Estimates for ideal, clean interfaces

Pb(001) on BeAl2O4(101) (olivine structure) was studied in surrogate r2SCAN+rVV10 (remark: this method failed a lab check: a work of adhesion's change between two substrates), where its interfacial work of separation equals 0.5 J/m².
CuPd(110) on ReO3(110) (rhenium trioxide structure) was studied in surrogate r2SCAN+rVV10 (remark: this method has passed no lab check, and failed one on pairs that react), where its interfacial work of separation equals 0.9 J/m².
a Zr (0001)/InGaO3 (11-20) junction was studied in surrogate r2SCAN+rVV10 (remark: this method failed a lab check: work of separation), where its interfacial work of separation equals 3.9 J/m².
I-4 Ti3Ge(101) on P63/mmc Ti2AlN(0001) was studied in surrogate r2SCAN+rVV10, where its interfacial work of separation equals 4 J/m².